Estimates for ideal, clean interfaces

Fm-3m Rh(100) on Pm-3m ThRh3(100) was studied in surrogate r²SCAN+rVV10, where its work of separation equals 4.71 J/m².

Within surrogate r²SCAN+rVV10, NdSe(100) (Fm$\bar{3}$m) on LiBr(100) (Fm$\bar{3}$m) (remark: this method failed a lab check: work of separation) is found to have a work of separation of 0.44 J/m².

Within surrogate r²SCAN+rVV10, a Hf(0001) coating on baddeleyite-structured ZrO$_2$($\bar{1}$11) (remark: this method failed a lab check: a work of adhesion's change between two substrates) is found to have a work of separation of 2.43 J/m².

Within surrogate r²SCAN+rVV10, a Rh(111) coating on InTaO$_4$(010) (remark: this method failed a lab check: a work of adhesion's change between two substrates) is found to have a work of separation of 1.54 J/m².

Within surrogate r²SCAN+rVV10, a Ba(110) coating on Sr-terminated SrZrO$_3$(010) (remark: this method failed a lab check: a work of adhesion's change between two substrates) is found to have a work of separation of 0.82 J/m².

Within surrogate r²SCAN+rVV10, In(001) (I4/mmm) on HfSi(110) (Pnma) is found to have a work of separation of 1.67 J/m².

Within surrogate r²SCAN+rVV10, ZrH$_2$(101) (I4/mmm) on Sr$_2$ZnN$_2$(001) (I4/mmm) (remark: this method failed a lab check: work of separation) is found to have a work of separation of 1.06 J/m².

Within surrogate r²SCAN+rVV10, ThOS(001) (P4/nmm) on AlInP$_2$(100) (P$\bar{4}$m2) [zincblende (110)] is found to have a work of separation of 0.85 J/m².

Within surrogate r²SCAN+rVV10, TaB$_2$(0001) (P6/mmm) on W$_5$Si$_3$(101) (I4/mcm) is found to have a work of separation of 5.07 J/m².

MnAl(001) (P4/mmm) on YB$_4$(110) (P4/mbm) was studied in surrogate r²SCAN+rVV10, where its work of separation equals 3.74 J/m².

Hf$_5$Al$_3$N(10$\bar{1}$1) (P6$_3$/mcm) on AlTaO$_4$(010) (Pbcn) was studied in surrogate r²SCAN+rVV10 (remark: this method failed a lab check: work of separation), where its work of separation equals 1.99 J/m².

Within surrogate r²SCAN+rVV10, Ni$_2$Ge(100) (Pnma) on PbTiO$_3$(110) (Pm$\bar{3}$m) (remark: this method failed a lab check: work of separation) is found to have a work of separation of 1.28 J/m².

Within surrogate r²SCAN+rVV10, Fe$_3$C(010) (Pnma) on Cu$_2$ZnGeSe$_4$(101) (I$\bar{4}$2m) (remark: this method failed a lab check: work of separation) is found to have a work of separation of 2.76 J/m².

TiGe$_2$(111) (Fddd) on SrTiO$_3$(100) (Pm$\bar{3}$m) was studied in surrogate r²SCAN+rVV10 (remark: this method failed a lab check: work of separation), where its work of separation equals 0.87 J/m².

KI(100) (Fm$\bar{3}$m) on Cs$_2$PtC$_2$(11$\bar{2}$0) (P$\bar{3}$m1) was studied in surrogate r²SCAN+rVV10, where its work of separation equals 0.42 J/m².

Within surrogate r²SCAN+rVV10, LaZn(110) (Pm$\bar{3}$m) on SrGa$_4$(112) (I4/mmm) is found to have a work of separation of 1.74 J/m².

Within surrogate r²SCAN+rVV10, a W(110) coating on Ru-terminated RuSi(111) (remark: this method has passed no lab check, and failed one on pairs that react) is found to have a work of separation of 4.63 J/m².

Within surrogate r²SCAN+rVV10, Nb$_3$Sn(111) (Pm$\bar{3}$n) on ZrO$_2$(111) (Fm$\bar{3}$m) (remark: this method failed a lab check: work of separation) is found to have a work of separation of 1.68 J/m².

Within surrogate r²SCAN+rVV10, HfRu(111) (Pm$\bar{3}$m) on Sr$_2$NI(11$\bar{2}$0) (R$\bar{3}$m) (remark: this method failed a lab check: work of separation) is found to have a work of separation of 1.56 J/m².

Ti$_3$Al(10$\bar{1}$0) (P6$_3$/mmc) on NaCl(100) (Fm$\bar{3}$m) was studied in surrogate r²SCAN+rVV10 (remark: this method failed a lab check: work of separation), where its work of separation equals 0.46 J/m².

Fm-3m NdTe(100) on Pm-3m YAg(111) was studied in surrogate r²SCAN+rVV10, where its work of separation equals 1.33 J/m².

a Hf(0001) coating on TiO2-terminated BaTiO$_3$(001) was studied in surrogate r²SCAN+rVV10 (remark: this method failed a lab check: a work of adhesion's change between two substrates), where its work of separation equals 3.3 J/m².

Within surrogate r²SCAN+rVV10, Si(111) (Fd$\bar{3}$m) on SiO$_2$(110) (I$\bar{4}$2d) is found to have a work of separation of 1.97 J/m².

Within surrogate r²SCAN+rVV10, Mo(110) (Im$\bar{3}$m) on Ta(100) (Im$\bar{3}$m) is found to have a work of separation of 4.82 J/m².

Within surrogate r²SCAN+rVV10, Ti$_3$InN(111) (Pm$\bar{3}$m) on Ga(001) (Cmce) is found to have a work of separation of 2.79 J/m².

Within surrogate r²SCAN+rVV10, ScSi(001) (Cmcm) on Nb$_2$C(100) (Pnma) is found to have a work of separation of 3.35 J/m².

I4/mcm Ta2Si(101) on Fm-3m TaN(100) was studied in surrogate r²SCAN+rVV10, where its work of separation equals 3.59 J/m².

Ni$_2$Si(101) (Pnma) on WN(10$\bar{1}$0) (P$\bar{6}$m2) was studied in surrogate r²SCAN+rVV10, where its work of separation equals 2.12 J/m².

Within surrogate r²SCAN+rVV10, Ru$_5$Si$_3$(110) (Pbam) on RuB$_2$(110) (Pmmn) is found to have a work of separation of 4.49 J/m².

Within surrogate r²SCAN+rVV10, Cc Cu2SiSe3(010) on Fd-3m Bi2Sn2O7(110) is found to have a work of separation of 0.92 J/m².

Within surrogate r²SCAN+rVV10, AuSn$_4$(001) (Ccce) on FePt(001) (P4/mmm) is found to have a work of separation of 2.95 J/m².

Within surrogate r²SCAN+rVV10, P4/nmm PaAs2(001) on Im-3m Li(110) is found to have a work of separation of 1.63 J/m².